| Crystal | Symmetry | Case | Method | Remark | Result |
|---|---|---|---|---|---|
| lanthanum stannate | P4/n, #85 | - | ML-DD-r2SCANH with spin-orbit coupling | - | estimated energy band gap 5.20 eV |
| Er3MnIn3Ni3Sn3 | P-62m, #189 | - | ML-r2SCAN | - | G 48.8 GPa |
| amorphous Ge69Sb4Se27 | - | - | ML-r2SCAN+rVV10 | a learned potential made the glass | per-atom formation energy 0.05 eV atom⁻¹ |
| AlP | F-43m | Si on Al's site | an ML model of the study of a defect (r2SCAN, against HSE06's band edges) | further charges may be stable | E_f(defect) at E_F = (E_V + E_C)/2 for the most favorable chemical potentials -0.12 eV |
| Ca5Au3 on CdS(10-10) | - | - | ML-r2SCAN | - | areal energy density of the interface -2.30 J/m^2 |
| lanthanum fluoride | R-3c, #167 | - | ML-r2SCAN | - | effective mass of holes 3.6 m0 |
| InAs3 | Im-3, #204 | As–In antisite pair, charge: 0 | ML-r2SCAN | - | antisite pair formation energy (nearby sites) 1.39 eV |
| Al3Zn8In4Ga9 | P2/m, #10 | (101)-oriented surface | ML-r2SCAN | - | γ_surf 0.60 J/m^2 |
| hexagonal Cr2AlC(0001)/trigonal SrZn2As2(10-11) contact | - | - | ML-r2SCAN+rVV10 with HSE06 band edges | this method failed a lab check | n-type barrier height 0.28 eV |
| amorphous Al41La32Si17Ti10 oxide | - | - | ML-HSE06 | a learned potential made the glass | estimated electronic band gap taking tail states into account 4.96 eV |
| P4/mmm TiAlN2(001) [rock salt (100)] on P-3m1 Ge2As2Te5(0001) | - | - | ML-r2SCAN+rVV10 with HSE06 band edges | this method failed a lab check | n-type barrier height -0.14 eV |
| P-6m2 WN(10-12) on Cmcm BaPdS2(110) | - | - | ML-r2SCAN+rVV10 with HSE06 band edges | this method failed a lab check | n-type barrier height 0.09 eV |
| Cr3Ge/InGaP2(110) Schottky contact | - | - | ML-r2SCAN with HSE06 band edges | this method failed a lab check | n-type barrier height 0.77 eV |
| non-crystalline As10Ge26S34Y30 | - | - | ML-r2SCAN+rVV10 | a learned potential made the glass | per-atom formation energy -1.21 eV atom⁻¹ |
| Ni2TeO5 | P2_1/c, #14 | neutral O vacancy (VO), O-rich | ML-r2SCAN | - | E_f 2.29 eV |
| Ti3Pt5/CdZnTe2(001) Schottky contact | - | - | ML-r2SCAN | - | areal energy density of the interface 1.03 J/m^2 |
| orthorhombic Sr2Sn(101) with a tetragonal TiAl(101) overlayer | - | - | ML-r2SCAN+rVV10 | this method failed a lab check | work of separation 1.56 J/m^2 |
| YGaF6 | Fm-3m, #225 | - | ML-r2SCAN | - | electron effective mass 0.59 m0 |
| Li4Sc3P4 | Pmm2 | - | ML-r2SCAN | - | G 56 GPa |
| Na4CdO3 | P-1, #2 | (100)-oriented surface | ML-r2SCAN | - | VBM depth below vacuum 3.46 eV |
| Ga0.4375In0.5625As/ZnTe heterostructure, (001) orientation, at the in-plane lattice constant of InP | - | - | ML-HSE06 + spin-orbit coupling | this method failed a lab check | CBO (ZnTe − In0.5625Ga0.4375As) 1.40 eV |
| Ta(110) bonded to MoN-ended MoN(11−20) | - | - | ML-r2SCAN+rVV10 | this method failed a lab check | work of separation 4.83 J/m^2 |
| Cr7ThTiGe8As7O48 | C2, #5 | - | ML-r2SCAN+U | - | estimated energy band gap 2.45 eV |
| non-crystalline Sb47Se23Te30 | - | - | ML-HSE06 | a learned potential made the glass | estimated electronic band gap ignoring tail states 1.34 eV |
| Ruddlesden–Popper NaNdTiO4 | P4/nmm, #129 | - | ML-r2SCAN | - | G 57 GPa |
| Ca(HSeO3)2 | P2_1/c, #14 | - | ML-r2SCAN | without LO-TO splitting | maximum zone-center phonon frequency (no LO-TO splitting) 3147 cm^-1 |
| La5Re2O12 | C2/m, #12 | (20-1)-oriented surface, from the bulk band edges | ML-r2SCAN | - | VBM depth below vacuum 3.61 eV |
| double perovskite Ca2ScTaO6 | - | (001)-oriented surface | ML-r2SCAN | - | VBM depth below vacuum 5.31 eV |
| non-crystalline B0.48Si0.41P0.11O1.815 | - | - | ML-r2SCAN | a learned potential made the glass | DC dielectric constant 3.73 |
| CdMg2Se3 | Cc, #9 | Tm substitutional on Mg (TmMg) | an ML model of the study of a defect (r2SCAN+rVV10, against HSE06's band edges) | further charges may be stable | E_f(defect) at E_F = (E_V + E_C)/2 for the most favorable chemical potentials 0.47 eV |
| KSb0.75Ta0.25O3/PbGe0.75Ti0.25O3 heterostructure, (001) orientation, at the in-plane lattice constant of CaTiO3 | - | - | an ML model of a dielectric-dependent hybrid + spin-orbit coupling | this method failed a lab check | CBO (PbTi0.25Ge0.75O3 − KTa0.25Sb0.75O3) 0.46 eV |
| non-crystalline Sn0.7Pb0.3O1.7 | - | - | ML-r2SCAN+rVV10 | a learned potential made the glass | Young's modulus 75 GPa |